Machine-learning estimates, not calculations

Formula; Symmetry; System; Method; Remark; Result
quartz-type GeO2; -; Cu_i-Ni_i complex; estimated HSE06; -; binding energy (positive if they attract) (Cu_i(+1) + Ni_i(0) → Cu_i–Ni_i(+1)) 0.38 eV
CaF2; Fm-3m; 1NN complex of a single Ba atom replacing Ca with C at a site normally held by F; estimated HSE06; -; Fermi-level-dependent binding energy at the conduction band's bottom 0.32 eV
rutile SnO2; P42/mnm; nearest-neighbor pair of a P atom occupying an O site and Fe substituting for Sn; ML-HSE06; shallow levels aren't counted; ε(0/-1) above the valence band maximum 2.55 eV
C; Fd-3m; Fe interstitial as a nearest neighbour of S at a site normally held by C; surrogate HSE06; -; binding energy of the -2 complex 2.82 eV
rock-salt TiC; -; Mg_Ti–V_Ti pair; surrogate r2SCAN; -; diffusion barrier 4.9 eV
bixbyite In2O3; Ia-3; complex of a F_O substitution and a La atom occupying an In site; estimated HSE06; -; stabilization energy of the pair in F_O(+1) + La_In(0) → F_O–La_In(+1) 0.16 eV
α-Al2O3; -; one Ca atom in place of a host Al atom in the first coordination shell of a single Sc atom replacing Al; ML-HSE06; shallow levels aren't counted; +2/+1 thermodynamic level below the CBM 7.93 eV
4H-SiC; -; Sc on the Si sublattice adjacent to Al occupying one C site; ML-predicted HSE06; shallow levels aren't counted; transition level above valence band (+3/+2) 0.28 eV
wurtzite BeO; -; Sc substituting Be and migrating via a Be vacancy with charge -1; ML-HSE06; -; kinetic barrier to long-range diffusion 2.25 eV
α-SnO; P4/nmm; Ge_Sn-In_Sn pair; ML-predicted HSE06; -; binding energy when E_F lies at mid-gap 0.01 eV
SiO2; P3221; interstitial carbon diffusion, α-quartz, charge -2; surrogate r2SCAN; -; migration barrier 1.98 eV
2H-MoS2; -; nearest-neighbour pair of an extra H atom between lattice sites and interstitial Na; ML-HSE06; shallow levels aren't counted; ε(+2/0) referenced to the valence band edge 0.49 eV
zinc-blende AlAs; F-43m; P_Al-N_i complex; estimated HSE06; -; binding energy when E_F lies at the valence band's top 0.3 eV
polar orthorhombic HfO2; -; single Lu atom replacing Hf paired with one N atom in place of a host O atom at nearest-neighbour distance; surrogate HSE06; -; binding energy (positive if they attract) (Fermi level at the host's own trapped hole's level) 0.33 eV
zinc-blende GaSb; -; K_Ga-Zn_Ga complex; ML-HSE06; -; pair binding energy for a Fermi level at the valence band's top 0.29 eV
Hf0.5Zr0.5O2 in hafnia's polar orthorhombic form, with Hf and Zr in alternate (001) planes; -; Lu_Zr-Si_O complex; ML-predicted HSE06; -; binding energy (positive if they attract) (between neutral defects) 2.72 eV
MgO; -; interstitially diffusing Pt with charge +1, rock-salt; surrogate r2SCAN; -; energy barrier for diffusion (excluding formation) 0.63 eV
bixbyite Sc2O3; -; Co atom at an interstitial site in charge state 0; surrogate HSE06; -; activation energy for migration 0.74 eV
wurtzite AlN; -; gallium substituting for nitrogen next to a Co_i interstitial; ML-predicted HSE06; shallow levels aren't counted; (+4/+3) level measured from the valence band maximum 0.55 eV
baddeleyite (ZrO2); -; first-neighbour pair formed by the Fe_i defect and an interstitial Cu atom; surrogate HSE06; shallow levels aren't counted; position of the +1/-1 level above the VBM 4.57 eV
ZnS; F-43m; vacancy-mediated Mo_Zn (V_Zn partner) in the -1 charge state, zinc-blende; surrogate r2SCAN; -; migration enthalpy 1.67 eV
beta-Si3N4; -; Se on N's site next to Zr on Si's site; ML-predicted HSE06; -; binding energy for E_F pinned at the conduction band's bottom 0.19 eV
ZnTe; F-43m; hafnium migration by the vacancy mechanism, zinc-blende, on Zn's site, paired with a vacancy of Zn, charge 0; ML-estimated r2SCAN; -; migration barrier 1.46 eV
Y2O3; Ia-3; Pd interstitial carrying total charge +4, bixbyite; surrogate HSE06; -; activation energy for migration 1.87 eV